It is well established that the ML-estimated indentation hardness of Ni$_{0.4}$Fe$_{0.6}$Sb is 6.0 GPa. It is well established that the ML-estimated indentation hardness of TaLiK$_{2}$S$_{4}$ is 6.1 GPa.